# A fitted model's guesses for possibly hypothetical materials (not calculations)

With ML-r2SCAN meta-GGA, we obtain for AcVO4 [C2/m] (at 300 K) an isotope-pure lattice thermal conductivity (LTC) of 2.74 W m⁻¹ K⁻¹.
Calculations on magnesium metasilicate [P63/mmc] with ML-r2SCAN meta-GGA yield a Tr(κL)/3 of the isotopically pure material at 300 K (BTE, r2SCAN functional) of 39 W m⁻¹ K⁻¹.
Calculations on Al2GeS [P-4m2] with ML-r2SCAN meta-GGA yield a Tr(κL)/3 of the isotopically pure material at 300 K (BTE, r2SCAN functional) of 28.0 W m⁻¹ K⁻¹.
Calculations on GaS3Sr [P-1] with ML-r²SCAN+rVV10 yield a Tr(κL)/3 of the isotopically pure material at 300 K (BTE, r2SCAN functional) of 1.79 W m⁻¹ K⁻¹.
With ML-r2SCAN meta-GGA, we obtain for Ru2SiZr [Fm-3m] (temperature: 300) a Tr(κL)/3 of the isotopically pure material at 300 K (BTE, r2SCAN functional) of 18.9 W m⁻¹ K⁻¹.
Calculations on barium difluoride [P42/mnm] (evaluated at temperature T = 300 K) with ML-r2SCAN meta-GGA yield an isotope-pure lattice thermal conductivity (LTC) of 3.7 W m⁻¹ K⁻¹.
Calculations on GeHgNa2O3S4Sc2 [I-4] with ML-r2SCAN meta-GGA yield a Tr(κL)/3 of the isotopically pure material at 300 K (BTE, r2SCAN functional) of 0.99 W m⁻¹ K⁻¹.
Calculations on Mn18InO22 [Fmm2] (at 300 K) with ML-r²SCAN+U yield an isotope-pure lattice thermal conductivity (LTC) of 7.0 W m⁻¹ K⁻¹.
With ML-r²SCAN+rVV10, we obtain for ordered Mg0.75Cd0.25Te [P-43m] (temperature: 300) a Tr(κL)/3 of the isotopically pure material at 300 K (BTE, r2SCAN functional) of 6.8 W m⁻¹ K⁻¹.
With ML-r2SCAN meta-GGA, we obtain for CaFeB14 [Imma] (at 300 K) an isotope-pure lattice thermal conductivity (LTC) of 28.4 W m⁻¹ K⁻¹.
Calculations on Co4O9Sb2 [P-3c1] (evaluated at temperature T = 300 K) with ML-r²SCAN+U yield an isotope-pure lattice thermal conductivity (LTC) of 7.7 W m⁻¹ K⁻¹.
Calculations on La8Mn4O21Sr5 [P2/c] (evaluated at temperature T = 300 K) with ML-r²SCAN+U yield an isotope-pure lattice thermal conductivity (LTC) of 1.75 W m⁻¹ K⁻¹.
Calculations on CeK3La2Se6 [C2/m] (evaluated at temperature T = 300 K) with ML-r²SCAN+rVV10 yield an isotope-pure lattice thermal conductivity (LTC) of 3.00 W m⁻¹ K⁻¹.
With ML-r2SCAN meta-GGA, we obtain for Ca5U4Mo6O20 [P-31c] (at 300 K) an isotope-pure lattice thermal conductivity (LTC) of 5.2 W m⁻¹ K⁻¹.
Calculations on molybdic oxide [P63/m] (evaluated at temperature T = 300 K) with ML-r²SCAN+U yield an isotope-pure lattice thermal conductivity (LTC) of 3.8 W m⁻¹ K⁻¹.
With ML-r2SCAN meta-GGA, we obtain for RaGa10O16 [P-43m] a Tr(κL)/3 of the isotopically pure material at 300 K (BTE, r2SCAN functional) of 5.8 W m⁻¹ K⁻¹.